Surrogate-model predictions

compound  symmetry  case  theory  result
quartz-type GeO2  -  diffusing Ag interstitials with charge +2  ML-predicted r2SCAN  migration barrier 0.25 eV
AlAs  -  interstitially diffusing Ru in charge state +2, zinc-blende  estimated HSE06  migration barrier 1.57 eV
GaSb  -  Hf interstitial with charge +1, zinc-blende  estimated r2SCAN  migration barrier 1.56 eV
wurtzite AlN  -  Te interstitial in charge state +2  ML-predicted r2SCAN  long-range migration barrier 1.62 eV
Si3N4  -  interstitial Hf atom in charge state +4, β-phase  surrogate HSE06  diffusion barrier 0.69 eV
SiC  P63mc  In migration by the vacancy mechanism, 4H, on Si's site, paired with a vacancy of Si, charge -2  surrogate r2SCAN  migration enthalpy 3.48 eV
ZrO2  P42/nmc  Ca_Zr-V_Zr pair, q = -6, tetragonal  estimated r2SCAN  migration barrier 2.96 eV
MgO  Fm-3m  Fe_Mg-V_Mg pair, q = +1, rock-salt  surrogate r2SCAN  migration barrier 2.84 eV
ZnTe  -  Co in interstitial configuration carrying total charge +1, zinc-blende  surrogate r2SCAN  migration barrier 0.37 eV
zinc-blende BAs  -  vacancy-mediated Nb_B (V_B partner) carrying total charge +1  ML-r2SCAN  migration barrier 4.1 eV
germanium  -  Sr substituting Ge and migrating via a Ge vacancy, q = +2  ML-predicted r2SCAN  diffusion barrier 2.26 eV
La2O3  -  mobile interstitial Te in charge state -2, hexagonal  ML-estimated r2SCAN  long-range migration barrier 1.07 eV